ScOF (space group Pbca) by ML-DFT (r2SCAN) => ΔE(VB1–VB2) 0.002 eV
hexagonal B2Bi2O7Sr (space group P63/m, No. 176) by ML-r2SCAN+rVV10 => effective mass of electrons in the (001) plane 0.87 m₀
monoclinic AgGaMnSe3 (space group Cm, No. 8) by ML-hybrid DFT (HSE06) => birefringence Δn 0.051
monoclinic F18K3Mn2Rb3V2 (space group P21/c, No. 14) by ML-r2SCAN+U+rVV10 => maximum sphere-projected spin moment 4.22 Bohr magnetons